Formula	Method	Unrelaxed work of separation [J/m²]
1L MoSSe (S side down)/TiN(100) interface	ML-r2SCAN+rVV10	0.82
monolayer ZrNCl on Ti2CCl2	ML-r2SCAN+rVV10	0.23
monolayer WSe2 on RuO2(110)	ML-r2SCAN+rVV10	0.42
1L phosphorene/VSe2 interface	ML-r2SCAN+rVV10	0.32